orthorhombic Al2 W3 Y1 [Cmcm] was studied in ML-r2SCAN+rVV10, where its shear modulus equals 72 GPa.
monoclinic Hf4 In2 O2 Sn1 [Cm] was studied in ML-r2SCAN meta-GGA, where its estimated band gap equals 0.0 eV.
Mg$_{19}$Sb$_{5}$Te$_{37}$Se$_{39}$ glass (at.%) was studied in ML-r2SCAN with HSE06's shift (remark: a learned potential made the glass; this method failed a lab check), where its estimated Tauc gap equals 1.0 eV.
Within ML-r2SCAN+rVV10, tetragonal Si$_{3}$Ge(112) [diamond structure (110)] grown on cubic Li$_{2}$Te(111) (remark: this method failed a lab check) is found to have a work of separation of 0.5 J/m².